# Output of a DFT surrogate for known or invented materials

We ran ML-r2SCAN meta-GGA on Li2Rb2Se4U (C2/m) (temp. 300 K) and found that its isotopically pure lattice thermal conductivity is 1.69 W/(m K).

We ran ML-r2SCAN meta-GGA on Ba2N9Re3Sr (P-1) (temp. 300 K) and found that its isotopically pure lattice thermal conductivity is 1.71 W/(m K).

When Zn2Be4SeS5 (P1) (temperature: 300) is calculated with ML-r2SCAN+rVV10, the mean lattice thermal conductivity with one isotope of each element at 300 K by the Boltzmann equation in r2SCAN is 22.5 W/(m K).

We ran ML-r2SCAN meta-GGA on Ag2SSiTe2 (P21/m) and found that its mean lattice thermal conductivity with one isotope of each element at 300 K by the Boltzmann equation in r2SCAN is 0.39 W/(m K).